Rough figures, taken from calculations and perturbed at random.

Approximate DFT-HSE06 predicts the binding energy (positive if they attract) (Fermi level at mid-gap) for a defect pair of an Al-on-Hf substitution and a Mg-on-Hf substitution in ferroelectric orthorhombic HfO2 to be about -0.14 eV.
In the approximate DFT-HSE06 description of B on Si's site next to Mg on Si's site in 4H-SiC (P63mc) (remark: B_Si–Mg_Si can rearrange into a lower defect), the transition level below conduction band (0/-1) is 2.5 eV.
For InP/In0.5625Ga0.4375As on InP(110), the approximate HSE06 + SOC electron barrier from the first layer into the second is about -0.40 eV.
We consider diamond(110) contacted by Ta5Si3 (remark: this method failed its lab check), for which the approximate r2SCAN with HSE06 band edges hole barrier is about 1.42 eV.
Based on approximate DFT-HSE06, the transition level below conduction band (+2/0) for a defect pair of a Si-on-Ga substitution and a Te-on-As substitution in GaAs is estimated at about 0.68 eV.
For Te in place of N at the interface of Al0.25Ga0.75N on GaN(0001) (2.85×10¹⁴ per cm²), the partition energy (inside Al0.25Ga0.75N less inside GaN) at the approximate DFT-HSE06 level of theory is 0.18 eV.
The metastable transition level above valence band (-2/-3) that approximate DFT-r2SCAN assigns to a defect pair of a Si-on-Al substitution and the O self-interstitial in α-Al2O3 (R-3c) is 6.75 eV.
Here the lowest energy found relative to the nearest pair (charge -2, 4.77 Å apart) for a defect pair of a N-on-S substitution and a N-on-S substitution in 2H-MoS2 (P6_3/mmc) (remark: N_S–N_S(-2) has its parts in two layers) is given by approximate DFT-r2SCAN as about 0.06 eV.
In the case of Tl in the Mo matrix (T = 400 K), the free energy of segregation to grain boundaries from approximate DFT-r2SCAN is -1.2 eV.
For WS2 on MgPSe3, the approximate r2SCAN+rVV10 with HSE06 band edges electron barrier from the lower sheet into the upper is about -0.41 eV.
Turning to interstitial Pt (Pt_{i}) diffusion in rutile SnO2 (P4_2/mnm, charge state +2), the approximate DFT-r2SCAN migration barrier (along [0 0 1]) amounts to 0.87 eV.
Checked the approximate r2SCAN+rVV10 unrelaxed work of separation for ML WS2/Os(10-10) and got about 1.6 J/m².
Approximate DFT-HSE06 metastable transition level above valence band (-1/-2) for Ge on Al's site next to La on Al's site in α-Al2O3 (R-3c): about 7.34 eV.
For InP(001) contacted by VNi2Ga (remark: this method failed its lab check), approximate r2SCAN with HSE06 band edges gives the hole barrier as 1.55 eV.
The value we adopt for the approximate DFT-r2SCAN segregation energy (from the interior of Si0.5Ge0.5) of N in place of Ge or Si at the interface of Si0.5Ge0.5 on Si(110) (1.19×10¹⁴ per cm²) (remark: another sort of site lies lower; the alloy is an ordered stand-in) is 0.01 eV.
